Estimates for ideal, clean interfaces

estimated r2SCAN+rVV10 run on tungsten mononitride (10-10)/ruthenium diboride (001) finished: W_sep = 2.4 J/m^2
estimated r2SCAN+rVV10 run on Pm-3m MgAu(110) on Fm-3m NdTe(100) finished: W_sep = 1.02 J/m^2
estimated r2SCAN+rVV10 run on aluminum diboride (0001)/CoSn(10-10) finished: W_sep = 3.01 J/m^2
estimated r2SCAN+rVV10 run on I4/mmm ZrH2(101) on Pm-3m RuAl(110) finished: W_sep = 3.43 J/m^2